Estimated by a model fitted to DFT

formula	space group	case	functional	result
A-type La₂O₃	-	silicon–indium defect pair (Si_O–In_La)	ML-predicted DFT-HSE06	binding energy E_b ((In_La–Si_O)⁻² formed from In_La⁰ + Si_O⁻², positive if bound) 1.33 eV
alpha-quartz SiO2	P3221	Al on Si's site next to Be on Si's site	ML-estimated DFT-HSE06	binding energy E_b (Fermi level in the middle of the gap, positive if bound) -1.19 eV
m-HfO₂	-	yttrium–lithium defect pair (Y_Hf–Li_Hf)	surrogate DFT-HSE06	binding energy E_b ((Li_Hf–Y_Hf)⁻¹ formed from Li_Hf⁰ + Y_Hf⁻¹, positive if bound) 0.58 eV
zinc-blende GaAs	-	oxygen–silicon defect pair (Oᵢ–Si_As)	ML-estimated DFT-HSE06	binding energy E_b (neutral pair from neutral constituents, positive if bound) 0.37 eV
tetragonal SrTiO₃	I4/mcm	nitrogen–vacancy defect pair (Nᵢ–V_Sr)	ML-predicted DFT-HSE06	binding energy E_b (Fermi level at the host's own trapped hole's level, positive if bound) 1.74 eV
monoclinic ZrO₂	-	niobium–indium defect pair (Nb_Zr–In_Zr)	ML-DFT-HSE06	binding energy E_b ((In_Zr–Nb_Zr)⁺¹ formed from In_Zr⁰ + Nb_Zr⁺¹, positive if bound) 0.13 eV
bixbyite In₂O₃	-	lithium–fluorine defect pair (Liᵢ–F_O)	estimated DFT-HSE06	binding energy E_b ((F_O–Liᵢ)⁺² formed from F_O⁺¹ + Liᵢ⁺¹, positive if bound) -0.35 eV
HfZrO₄	Pc	vacancy–yttrium defect pair (V_Zr–Y_Hf), ordered alloy phase	ML-DFT-HSE06	binding energy E_b ((Y_Hf–V_Zr)⁻² formed from Y_Hf⁻¹ + V_Zr⁻¹, positive if bound) 0.18 eV